At the ML-RPBE level, a (1 0 1)-oriented surface of indium bismuth telluride (InBi₂Te) (space group P4/mmm, #123) shows a RPBE-calculated adsorption energy E_ads for OH of 0.40 eV.
According to an ML model of a dielectric-dependent hybrid+SOC, the SrHfO₃/Sr₀.₅Pb₀.₅Sn₀.₇₅Ti₀.₂₅O₃ heterojunction, pseudomorphic on SrZrO₃(001) (remark: this method failed a lab check) has a VBO (SrHfO₃ relative to Sr₀.₅Pb₀.₅Sn₀.₇₅Ti₀.₂₅O₃) of -1.01 eV.
At the ML-r²SCAN+rVV10 level, Cd2 Ge1 P4 Si1 (space group I-4, #82) shows an electron effective mass of 0.38 mₑ.
According to ML-r2SCAN meta-GGA, intermetallic HfCo₅Al₄ (space group P4/mmm, #123) has a predicted bandgap energy of 0.00 eV.